Learned estimates of DFT results for materials that may not exist

CaMg$_3$Ga$_2$SiSb$_6$ (space group P-1), temperature: 300
functional: ML-r²SCAN+rVV10
directionally averaged lattice thermal conductivity κ$_l$ at 300 K for a monoisotopic composition (Peierls–Boltzmann equation, r2SCAN): 1.08 W/mK

Cu2MoO5 (space group Cmce), at 300 K
functional: ML-r²SCAN
lattice contribution to thermal conductivity in the isotopically pure limit: 2.11 W/mK

AlRe$_3$N$_6$ (space group P6$_3$22), temperature: 300
functional: ML-r²SCAN
directionally averaged lattice thermal conductivity κ$_l$ at 300 K for a monoisotopic composition (Peierls–Boltzmann equation, r2SCAN): 44 W/mK

Ag$_2$SiTe$_3$ (space group Cc), temp. 300 K
functional: ML-r²SCAN
lattice contribution to thermal conductivity in the isotopically pure limit: 0.45 W/mK

BaGeWO$_6$ (space group P4$_2$nm), temp. 300 K
functional: ML-r²SCAN+U
lattice contribution to thermal conductivity in the isotopically pure limit: 3.4 W/mK

NaGaSi7Te12 (space group P1), temperature: 300
functional: ML-r²SCAN
directionally averaged lattice thermal conductivity κ$_l$ at 300 K for a monoisotopic composition (Peierls–Boltzmann equation, r2SCAN): 0.33 W/mK

Sr$_3$CuIrO$_6$ (space group C2/c), temp. 300 K
functional: ML-r²SCAN
lattice contribution to thermal conductivity in the isotopically pure limit: 4.5 W/mK

Ra$_5$B$_4$O$_{10}$F$_2$ (space group C2/c), temp. 300 K
functional: ML-r²SCAN
lattice contribution to thermal conductivity in the isotopically pure limit: 0.69 W/mK

calcium silver scandium telluride (CaAgScTe₃) (space group Cmcm)
functional: ML-r²SCAN
directionally averaged lattice thermal conductivity κ$_l$ at 300 K for a monoisotopic composition (Peierls–Boltzmann equation, r2SCAN): 0.94 W/mK

MgTa2O6 (space group Pbcn)
functional: ML-r²SCAN
directionally averaged lattice thermal conductivity κ$_l$ at 300 K for a monoisotopic composition (Peierls–Boltzmann equation, r2SCAN): 6.6 W/mK

Lu$_3$Ag$_3$Se$_2$O$_4$ (space group P-1), temp. 300 K
functional: ML-r²SCAN
lattice contribution to thermal conductivity in the isotopically pure limit: 1.22 W/mK

CdAlSiO$_4$F (space group Cmc2$_1$), temp. 300 K
functional: ML-r²SCAN
lattice contribution to thermal conductivity in the isotopically pure limit: 4.3 W/mK